Within ML-r2SCAN+rVV10, a-SiO$_{2}$–Na$_{2}$O–P$_{2}$O$_{5}$–HfO$_{2}$ (75.7 mol% SiO$_{2}$, 9.5 mol% Na$_{2}$O, 8.9 mol% P$_{2}$O$_{5}$, 5.9 mol% HfO$_{2}$) (remark: a learned potential made the glass) is found to have a formation energy per atom (E$_{form}$) of -2.85 eV/atom.

a-Ta$_{2}$O$_{5}$–La$_{2}$O$_{3}$–SrO (41.3 mol% Ta$_{2}$O$_{5}$, 24 mol% La$_{2}$O$_{3}$, 34.7 mol% SrO) was studied in ML-r2SCAN+rVV10 (remark: a learned potential made the glass), where its formation energy per atom (E$_{form}$) equals -3.37 eV/atom.

amorphous Zn54Al18Sn16Y12 oxide was studied in ML-r2SCAN+rVV10 (remark: a learned potential made the glass), where its formation energy per atom (E$_{form}$) equals -2.22 eV/atom.

a-Ga$_{15}$Ge$_{8}$Sb$_{6}$Se$_{71}$ (at.%) was studied in ML-r2SCAN+rVV10 (remark: a learned potential made the glass), where its formation energy per atom (E$_{form}$) equals -0.27 eV/atom.

a-MgO–ZrO$_{2}$–Nb$_{2}$O$_{5}$–SiO$_{2}$ (60.3 mol% MgO, 28.6 mol% ZrO$_{2}$, 5.8 mol% Nb$_{2}$O$_{5}$, 5.3 mol% SiO$_{2}$) was studied in ML-r2SCAN+rVV10 (remark: a learned potential made the glass), where its formation energy per atom (E$_{form}$) equals -3.16 eV/atom.

a-TiO$_{2}$–B$_{2}$O$_{3}$ (77.3 mol% TiO$_{2}$, 22.7 mol% B$_{2}$O$_{3}$) was studied in ML-r2SCAN+rVV10 (remark: a learned potential made the glass), where its formation energy per atom (E$_{form}$) equals -3.00 eV/atom.

amorphous Zn45Ga36Sn19 oxide was studied in ML-r2SCAN+rVV10 (remark: a learned potential made the glass), where its formation energy per atom (E$_{form}$) equals -1.77 eV/atom.

amorphous C45Si55 at 2.982 g/cm³ was studied in ML-r2SCAN+rVV10 (remark: a learned potential made the glass), where its formation energy per atom (E$_{form}$) equals 0.16 eV/atom.

a-Co$_{47}$Fe$_{12}$B$_{30}$C$_{11}$ (at.%) was studied in ML-r2SCAN (remark: a learned potential made the glass), where its formation energy per atom (E$_{form}$) equals 0.09 eV/atom.

Within ML-r2SCAN+rVV10, amorphous Si63Al30B7 oxynitride with 41% N (remark: a learned potential made the glass) is found to have a formation energy per atom (E$_{form}$) of -2.14 eV/atom.

a-La$_{27}$Ge$_{7}$As$_{22}$Se$_{44}$ (at.%) was studied in ML-r2SCAN+rVV10 (remark: a learned potential made the glass), where its formation energy per atom (E$_{form}$) equals -1.11 eV/atom.

a-CaO–GeO$_{2}$–SiO$_{2}$ (60 mol% CaO, 29 mol% GeO$_{2}$, 11 mol% SiO$_{2}$) was studied in ML-r2SCAN+rVV10 (remark: a learned potential made the glass), where its formation energy per atom (E$_{form}$) equals -2.79 eV/atom.